Estimated by a model fitted to DFT

According to estimated r²SCAN+rVV10, the cubic ErMg(110)/orthorhombic Pd$_{3}$Te$_{2}$(010) interface has a W$_{sep}$ of 2.99 J/m^2.
At the estimated r²SCAN+rVV10 level, brookite-structured TiO$_{2}$(001) with an Ir(001) overlayer (remark: this method failed a lab check: a work of adhesion's change between two substrates) shows a W$_{sep}$ of 1.41 J/m^2.
According to estimated r²SCAN+rVV10, the rhombohedral Tl$_{2}$O(0001)/trigonal MgI$_{2}$(0001) interface has a W$_{sep}$ of 0.22 J/m^2.
At the estimated r²SCAN+rVV10 level, Im-3m K(110) on P-4m2 Si3Ge(112) [diamond structure (110)] (remark: this method failed a lab check: work of separation) shows a W$_{sep}$ of 1.16 J/m^2.
At the estimated r²SCAN+rVV10 level, the orthorhombic BaMgF$_{4}$(010)/tetragonal CuAlS$_{2}$(101) interface shows a W$_{sep}$ of 0.56 J/m^2.
According to estimated r²SCAN+rVV10, the SiC(111)A [F-43m]/hexagonal Ba$_{4}$Ta$_{2}$O$_{9}$(0001) interface has a W$_{sep}$ of 0.76 J/m^2.
According to estimated r²SCAN+rVV10, the tetragonal Hf$_{2}$Si(001)/cubic Mo(100) interface has a W$_{sep}$ of 5.52 J/m^2.
At the estimated r²SCAN+rVV10 level, LaInO$_{3}$(001) with a CuPd(110) overlayer (remark: this method failed a lab check: a work of adhesion's change between two substrates) shows a W$_{sep}$ of 1.58 J/m^2.